Estimated by a model fitted to DFT

We ran ML-r2SCAN+rVV10 on a Ta2AlC (0001)/SnSe2 (0001) junction (remark: this method failed a lab check: work of separation) and found that its work of separation is 3.64 J/m².
When a CuAu (110)/ThNiSn (110) junction is calculated with ML-r2SCAN+rVV10 (remark: this method failed a lab check: work of separation), the work of separation is 2.57 J/m².